Properties predicted by machine learning for real and hypothetical materials:

Q: What does ML-r2SCAN+rVV10 give for a-Ga-Sn-Ge-O (cation ratio Ga:Sn:Ge = 78:19:3) (remark: a learned potential made the glass)?
A: The density (d) is 5.59 g/cm3.

Q: What does ML-r2SCAN, from the Fermi surface give for trigonal Ca₂Ni₂Cu (P3̄m1)?
A: The average Drude plasma frequency is 4.01 eV.

Q: What does ML-r2SCAN give for monoclinic Ba₂Na₇USe₂S₁₄ (P2/m)?
A: The hole effective mass is 3.4 m_e.

Task: estimate the ML-r2SCAN result for the trigonal TiV₈Mo₃ (101̄0) surface (P3m1).
Answer: surface energy per unit area 2.93 J/m²

Q: What does ML-r2SCAN give for tetragonal ScTiAg₂Ge₄ (P4mm)?
A: The estimated E_gap is 0.00 eV.

Task: estimate the ML-r2SCAN result for orthorhombic Zr₃Mn₃AlMoC₁₀ (Pnma).
Answer: estimated E_gap 0.00 eV

Q: What does ML-HSE06 give for Rb5S2Cl2F9 (I4/mcm)?
A: The estimated E_gap is 4.00 eV.

Task: estimate the ML-r2SCAN result for orthorhombic Al₆InSi₄NiRu₆ (Amm2).
Answer: incompressibility 188 GPa